Properties predicted by machine learning for known or invented materials (not calculations).

[ML-r2SCAN+U shifted to the HSE06 gap] lithium manganese oxide (LiMn10O20) [C2/c, #15]: direct-transition absorption onset at α = 1 × 10⁴ cm⁻¹ = 2.32 eV
[ML-r2SCAN+rVV10] Y3SbP2 [Immm, #71]: σ_abs/V for a small spherical nanoparticle in water at λ = 700–1350 nm = 4.66 μm²/μm³